Machine-learning estimates for possibly hypothetical materials

ML-r²SCAN+rVV10 with HSE06 band edges run on Pb(111)/monoclinic tungsten trioxide-structured WO3(001) interface finished: n-type barrier height = 0.28 eV